(131)-oriented CsTlIn2Te3 surface (space group P2/m) / ML-r2SCAN+rVV10 / E_vac − E_VBM: 4.34 eV
(010)-oriented barium sulfide surface (space group Cmc2_1) / ML-r2SCAN+rVV10 / E_vac − E_VBM: 4.21 eV
(11-1)-oriented CaMo2O7 surface (space group P2_1/c) / ML-r2SCAN+rVV10 / E_vac − E_VBM: 7.92 eV
(010)-oriented CdZn4Se4S surface (space group Imm2) / ML-r²SCAN / E_vac − E_VBM: 6.05 eV
(103)-oriented CdAl2SnP4 surface (space group I-42m) / ML-r²SCAN / E_vac − E_VBM: 5.60 eV
BaB4S7 (space group Pmn21), (010) surface / ML-r²SCAN / E_vac − E_VBM: 5.19 eV
SrB4O7 (space group Pmn21), (010) surface / ML-r²SCAN / E_vac − E_VBM: 6.21 eV
(100)-oriented vanadium oxyhydroxide surface (space group Pmn2_1) / ML-r2SCAN+U / E_vac − E_VBM: 4.27 eV
(001)-oriented CuHg2BS4 surface (space group Pmn2_1) / ML-r²SCAN / E_vac − E_VBM: 5.26 eV
(112)-oriented Rb4Au3Br surface (space group Cmcm) / ML-r²SCAN / E_vac − E_VBM: 2.90 eV
(100)-oriented Li3AlSb2 surface (space group Cmce) / ML-r2SCAN+rVV10 / E_vac − E_VBM: 4.04 eV
(11-20)-oriented Rb2Sb2OF10 surface (space group P-6m2) / ML-r2SCAN+rVV10 / E_vac − E_VBM: 9.22 eV
(001)-oriented Cs2TlYI6 surface (space group P2_1/c) / ML-r2SCAN+rVV10 / E_vac − E_VBM: 5.90 eV
(2-1-13)-oriented Ag2HfTeO6 surface (space group R3) / ML-r²SCAN / E_vac − E_VBM: 5.94 eV
(001)-oriented Mg2HgZn2S5 surface (space group I-4m2) / ML-r2SCAN+rVV10 / E_vac − E_VBM: 6.23 eV
CuLa2PO4 (space group Pmn21), (122) surface / ML-r²SCAN / E_vac − E_VBM: 3.63 eV
(100)-oriented Ra2GeTiO6 surface (space group Fm-3m) / ML-r²SCAN / E_vac − E_VBM: 4.12 eV
(001)-oriented HfV(AsO4)3 surface (space group P-1) / ML-r²SCAN / E_vac − E_VBM: 8.42 eV
(100)-oriented Li3NbO3 surface (space group P2_1/c) / ML-r2SCAN+rVV10 / E_vac − E_VBM: 2.10 eV
Na2Zn2O3 (space group P41212), (100) surface / ML-r²SCAN / E_vac − E_VBM: 4.36 eV
(12-1)-oriented LaTa3O9 surface (space group P2_1/m) / ML-r²SCAN / E_vac − E_VBM: 6.85 eV
(110)-oriented Zr2MnScO6 surface (space group P-1) / ML-r²SCAN / E_vac − E_VBM: 3.83 eV
(012)-oriented K2Na4Ge2O7 surface (space group P2_1) / ML-r2SCAN+rVV10 / E_vac − E_VBM: 4.08 eV
(121)-oriented K5Te3 surface (space group I4/m) / ML-r²SCAN / E_vac − E_VBM: 3.21 eV
(100)-oriented Cs2UNp2S6 surface (space group C2/m) / ML-r2SCAN+rVV10 / E_vac − E_VBM: 1.82 eV
(111)-oriented Ba4Sr4Cd3HgSb4P4 surface (space group Cmcm) / ML-r2SCAN+rVV10 / E_vac − E_VBM: 3.21 eV
(110)-oriented RuOCl4 surface (space group I4) / ML-r2SCAN+rVV10 / E_vac − E_VBM: 7.45 eV
(001)-oriented Sr9B6Al6Re2Tc2O35 surface (space group C2/m) / ML-r²SCAN / E_vac − E_VBM: 3.79 eV
Mn3CdSe4 (space group I-42m), (112) surface / ML-r²SCAN / E_vac − E_VBM: 5.81 eV
(10-13)-oriented Cu2ScInO4 surface (space group P-3m1) / ML-r2SCAN+rVV10 / E_vac − E_VBM: 4.82 eV
LiAlSiO4 (space group P6422), (11-21) surface / ML-r²SCAN / E_vac − E_VBM: 6.28 eV
(0001)-oriented Sr3NiPtO6 surface (space group R-3c) / ML-r2SCAN+U / E_vac − E_VBM: 3.90 eV